formula  space group  system  functional  remark  result
Cs2In4Hg3Br11  R3m  -  ML-r2SCAN+rVV10  without LO-TO splitting  highest Γ-point phonon frequency 191 cm⁻¹
Cu2CdSnS4 (copper cadmium tin sulfide)  I-42m, no. 121  -  ML-r2SCAN meta-GGA  -  directionally averaged lattice thermal conductivity κ_l at 300 K for a monoisotopic composition (Peierls–Boltzmann equation, r2SCAN) 6.3 W/m·K
amorphous Zr0.75Ti0.19W0.04Hf0.02  -  -  ML-r2SCAN meta-GGA  a learned potential made the glass  density (d) 6.74 g/cc
Ba3P3O10Br  P212121  Y on Ba's site  ML-DD-RSH-CAM  further charges may be stable  transition level ε(0/+1) measured from the VBM 7.48 eV
Cs3K4Co6F24 (10-14) surface  R-3c, no. 167  -  ML-r2SCAN+U  -  surface energy per unit area 0.34 J m-2
a-SiO2/a-HfO2 interface with Ga–Gd oxide interlayer (cation ratio 75:25)  -  -  ML-r2SCAN meta-GGA  a learned potential made the glass; this method failed a lab check; the HfO2 is largely crystalline  V_t shift -0.056 V
amorphous Si0.57Ge0.36Se0.07  -  -  an ML model of a learned potential  -  mass per unit volume 4.15 g/cc
ErAgS2  Pnma  Er on Ag's site  ML-DD-RSH-CAM  further charges may be stable; 4f levels left out  transition level ε(0/+1) measured from the VBM 2.72 eV